Estimates from a network trained on simulations for materials that may not exist (not first-principles results):

ML-r2SCAN run on hexagonal Na2Ta3S6 (No. 189) finished: intrinsic resistivity at 300 K = 97 μΩ cm
ML-r2SCAN run on orthorhombic MgAlCu9Ag9 (No. 44) finished: intrinsic resistivity at 300 K = 4.7 μΩ cm
ML-r2SCAN run on hexagonal Ta2InC (No. 194) finished: intrinsic resistivity at 300 K = 18.3 μΩ cm
ML-r2SCAN run on tetragonal LaNi2Os2Sr (No. 139) finished: intrinsic resistivity at 300 K = 38.3 μΩ cm
ML-PBEsol + SOC run on tetragonal SbTeP3RuAu4 (No. 99) finished: intrinsic resistivity at 300 K = 33.2 μΩ cm
ML-r2SCAN run on Zr3O2 (P-3m1) finished: intrinsic resistivity at 300 K = 50 μΩ cm
ML-PBEsol run on tetragonal TiGd4Mo3 (No. 123) finished: intrinsic resistivity at 300 K = 73 μΩ cm
ML-r2SCAN run on triclinic DyY3HfScZn5 (No. 1) finished: intrinsic resistivity at 300 K = 60 μΩ cm
ML-r2SCAN run on tetragonal Rh2FGa (No. 123) finished: intrinsic resistivity at 300 K = 25.2 μΩ cm
ML-r2SCAN run on orthorhombic TaWGeN (No. 25) finished: intrinsic resistivity at 300 K = 31.7 μΩ cm
ML-r2SCAN run on monoclinic Nb2Sb3Te6 (No. 12) finished: intrinsic resistivity at 300 K = 171 μΩ cm
ML-r2SCAN run on La2AlSi (P21/m) finished: intrinsic resistivity at 300 K = 86 μΩ cm
ML-r2SCAN run on tetragonal SrGa2Si2 (No. 139) finished: intrinsic resistivity at 300 K = 22.0 μΩ cm
ML-PBEsol run on Ti5N4 (I4/m) finished: intrinsic resistivity at 300 K = 39.6 μΩ cm
ML-r2SCAN run on cubic Li2AuAs (No. 216) finished: intrinsic resistivity at 300 K = 58 μΩ cm
ML-r2SCAN run on tetragonal PdZn3 (No. 139) finished: intrinsic resistivity at 300 K = 7.6 μΩ cm